Rough figures, taken from calculations and perturbed at random

Task: estimate the approximate r2SCAN result for Zr_i diffusion in CdTe (cadmium telluride) [F-43m, #216] (zinc-blende, net charge +4).
Answer: three-dimensional migration energy 1.29 eV

Q: What does approximate r2SCAN give for O_i diffusion in C [Fd-3m, #227] (diamond-cubic, net charge 0)?
A: The three-dimensional migration energy is 3.12 eV.